Surrogate-model predictions for possibly hypothetical materials (not first-principles results):

ZrTiTaWN5 [P2/m] by ML-r²SCAN -> ΔE_f -1.30 eV/atom
AuNpO₄ [P2₁/c, No. 14] by ML-r2SCAN+U -> m_e* 2.47 mₑ
Hf5Sn3 on AlGaAs2(001) by ML-r2SCAN with HSE06 band edges (remark: this method failed a lab check) -> Schottky barrier Φ_n 0.84 eV
Li₀.₅₁Si₀.₃₂Ge₀.₁₇Ox glass by ML-r2SCAN with HSE06's shift (remark: a learned potential made the glass; this method failed a lab check) -> estimated Tauc gap energy E_T 5.28 eV